monolayer SnO on CuZn(110); ML-r2SCAN+rVV10; unrelaxed work of separation W_sep 0.9 J/m^2
ML WSSe (S side down)/Pd(111) interface; ML-r2SCAN+rVV10; unrelaxed work of separation W_sep 1.3 J/m^2
ML MoSSe (S side down)/HfSiS interface; ML-r2SCAN+rVV10; unrelaxed work of separation W_sep 0.3 J/m^2
ML MoSe2/Ca2N interface; ML-r2SCAN+rVV10; unrelaxed work of separation W_sep 1.5 J/m^2
monolayer SnS on VN(100); ML-r2SCAN+rVV10; unrelaxed work of separation W_sep 0.7 J/m^2
ML MoS2/Co(10-10) interface; ML-r2SCAN+rVV10; unrelaxed work of separation W_sep 1.4 J/m^2
ML MoSSe (Se side down)/Y(10-10) interface; ML-r2SCAN+rVV10; unrelaxed work of separation W_sep 1.8 J/m^2
monolayer MoSi2N4 on TiTe2; ML-r2SCAN+rVV10; unrelaxed work of separation W_sep 0.3 J/m^2
ML HfS2/Cu(111) interface; ML-r2SCAN+rVV10; unrelaxed work of separation W_sep 1.0 J/m^2
monolayer PdS2 on Re(0001); ML-r2SCAN+rVV10; unrelaxed work of separation W_sep 3.5 J/m^2
monolayer BiOCl on TiTe2; ML-r2SCAN+rVV10; unrelaxed work of separation W_sep 0.2 J/m^2
ML GaSe/Ta(110) interface; ML-r2SCAN+rVV10; unrelaxed work of separation W_sep 4.2 J/m^2